# Output of a DFT surrogate for materials that may not exist (not first-principles results)

With ML-r2SCAN shifted to the HSE06 gap, we obtain for FrCs$_{3}$AsP$_{3}$O$_{8}$F$_{8}$ [No. 11] a n(0) of 1.50.

With ML-r2SCAN+rVV10 shifted to the HSE06 gap, we obtain for N$_{15}$H$_{16}$O$_{2}$As$_{2}$ [No. 2] a n(0) of 1.7.

With ML-r2SCAN+rVV10 shifted to the HSE06 gap, we obtain for LiCdGeP$_{2}$ [No. 2] a n(0) of 3.2.

Calculations on K$_{4}$Y$_{3}$ScO$_{8}$ [No. 166] with ML-r2SCAN shifted to the HSE06 gap yield a n(0) of 1.8.

Calculations on YTa$_{3}$O$_{9}$ [No. 11] with ML-r2SCAN shifted to the HSE06 gap yield a n(0) of 2.1.

With ML-r2SCAN+rVV10 shifted to the HSE06 gap, we obtain for Cs$_{2}$K$_{6}$Rb$_{4}$Br$_{6}$O$_{3}$ [No. 2] a n(0) of 1.6.

With ML-r2SCAN+U shifted to the HSE06 gap, we obtain for BaCu$_{14}$O$_{9}$ [No. 63] a n(0) of 2.4.

With ML-r2SCAN+rVV10 shifted to the HSE06 gap, we obtain for S$_{5}$H$_{18}$CeClO$_{10}$ [No. 2] a n(0) of 1.59.

With ML-r2SCAN shifted to the HSE06 gap, we obtain for ordered ZnTe$_{0.5}$S$_{0.5}$ [No. 115] a n(0) of 2.5.

With ML-r2SCAN+rVV10 shifted to the HSE06 gap, we obtain for Si$_{3}$As$_{4}$ [No. 220] a n(0) of 3.7.

With ML-r2SCAN shifted to the HSE06 gap, we obtain for Tb(HGeO$_{2}$)$_{3}$ [No. 160] a n(0) of 1.8.

Calculations on SrMg5N4 [P-3m1] with ML-r2SCAN shifted to the HSE06 gap yield a n(0) of 2.2.

Calculations on Li3SbO4 [I4/mmm] with ML-r2SCAN shifted to the HSE06 gap yield a n(0) of 1.8.

Calculations on ordered EuCl$_{1.5}$I$_{0.5}$ [No. 164] with ML-r2SCAN shifted to the HSE06 gap yield a n(0) of 1.8.

With ML-r2SCAN+rVV10 shifted to the HSE06 gap, we obtain for GeLa$_{2}$Br$_{8}$ [No. 12] a n(0) of 2.1.

With ML-r2SCAN+rVV10 shifted to the HSE06 gap, we obtain for CeTe2S6 [C2/m] a n(0) of 3.3.

With ML-r2SCAN shifted to the HSE06 gap, we obtain for RbBeH$_{3}$ [No. 12] a n(0) of 1.6.

With ML-r2SCAN+rVV10 shifted to the HSE06 gap, we obtain for ZnAlGaTe2S2 [C2] a n(0) of 2.6.

Calculations on C7H5Cl2N3 [P-1] with ML-r2SCAN+rVV10 shifted to the HSE06 gap yield a n(0) of 1.8.

Calculations on ZnMn$_{2}$O$_{8}$ [No. 147] with ML-r2SCAN+rVV10 shifted to the HSE06 gap yield a n(0) of 2.4.

Calculations on NaY3Fe2O8 [P-1] with ML-r2SCAN shifted to the HSE06 gap yield a n(0) of 2.0.

With ML-r2SCAN shifted to the HSE06 gap, we obtain for GdCu$_{2}$O$_{4}$ [No. 88] a n(0) of 2.6.

Calculations on CaAs$_{2}$S$_{4}$ [No. 1] with ML-r2SCAN+rVV10 shifted to the HSE06 gap yield a n(0) of 2.8.

Calculations on MnAlSi [No. 15] with ML-r2SCAN shifted to the HSE06 gap + spin-orbit coupling yield a n(0) of 4.1.

Calculations on Sn$_{18}$H$_{13}$AuFP [No. 2] with ML-r2SCAN+rVV10 shifted to the HSE06 gap yield a n(0) of 3.3.

Calculations on K4CrCuO7 [I4] with ML-r2SCAN shifted to the HSE06 gap yield a n(0) of 2.0.

Calculations on TlGaS$_{3}$ [No. 12] with ML-r2SCAN+rVV10 shifted to the HSE06 gap yield a n(0) of 2.6.

Calculations on La$_{3}$Fe$_{2}$N$_{5}$O$_{20}$ [No. 7] with ML-r2SCAN+rVV10 shifted to the HSE06 gap yield a n(0) of 1.8.

With ML-r2SCAN+U shifted to the HSE06 gap, we obtain for CuCd$_{3}$O$_{4}$ [No. 12] a n(0) of 2.3.

Calculations on SbPO$_{4}$ [No. 14] with ML-r2SCAN shifted to the HSE06 gap yield a n(0) of 1.9.

Calculations on RbTlWSe$_{4}$ [No. 11] with ML-r2SCAN+rVV10 shifted to the HSE06 gap yield a n(0) of 2.6.

With ML-r2SCAN shifted to the HSE06 gap, we obtain for Sr$_{3}$GeO [No. 62] a n(0) of 3.3.